According to ML-HSE, a (0 1 3)-oriented surface of SrTm2S4 [Pnma] (from the bulk band edges) (remark: 4f levels left out) has an ionization potential of 6.15 eV.
According to ML-r²SCAN+U, a (10-11)-oriented surface of Mg3LaCrO6 [R-3c] (from the bulk band edges) has an ionization potential of 4.34 eV.
According to ML-HSE, a (0 1 0)-oriented surface of Mg2Ta2O7 [P-1] (from the bulk band edges) has an ionization potential of 8.41 eV.
According to ML-HSE, a (0 0 1)-oriented surface of ZrBiO(AsO4) [C2/m] (from the bulk band edges) has an ionization potential of 6.58 eV.
At the ML-r²SCAN level, a (0 0 1)-oriented surface of BaIn2GaGe4N9 [P2] (from the bulk band edges) shows an ionization potential of 4.35 eV.
At the ML-HSE level, a (0 0 1)-oriented surface of BaMoWSeO9 [P21] (from the bulk band edges) shows an ionization potential of 8.65 eV.
At the ML-r²SCAN level, a (1 0 1)-oriented surface of Li3Zr4F19 [P-1] (from the bulk band edges) shows an ionization potential of 10.20 eV.
At the ML-r²SCAN level, the (100) surface of BaGeP2 [P41212] (from the bulk band edges) shows an ionization potential of 4.29 eV.
At the ML-HSE level, a (0 1 1)-oriented surface of NiP10 [P-1] (from the bulk band edges) shows an ionization potential of 5.58 eV.
At the ML-r²SCAN level, a (0 0 1)-oriented surface of K3Ac2BiSe6 [C2/m] (from the bulk band edges) shows an ionization potential of 3.82 eV.
According to ML-HSE, the (001) surface of YScO3 [Pnma] (from the bulk band edges) has an ionization potential of 6.62 eV.
At the ML-r²SCAN+rVV10 level, a (1 0 -1)-oriented surface of NbOCl2 [C2/m] (from the bulk band edges) shows an ionization potential of 6.27 eV.
At the ML-HSE level, the (100) surface of FeSSe [P21/c] (from the bulk band edges) shows an ionization potential of 5.90 eV.
At the ML-r²SCAN+U level, a (0 1 0)-oriented surface of BaMgF5 [P21/c] (from the bulk band edges) shows an ionization potential of 8.61 eV.
According to ML-r²SCAN, a (1 0 0)-oriented surface of Ni4P6ON12 [I-43m] (from the bulk band edges) has an ionization potential of 6.45 eV.
At the ML-HSE level, a (0 1 2)-oriented surface of Ba2Sr3AlAs5 [Pmmn] (from the bulk band edges) shows an ionization potential of 3.35 eV.